Compound; Symmetry; Functional; Debye temperature θ_D [K]
Sr2Au3; P-3m1, No. 164; ML-r²SCAN+rVV10; 147
Hf10Ga3Sb3Pd5; Pc; ML-r²SCAN; 274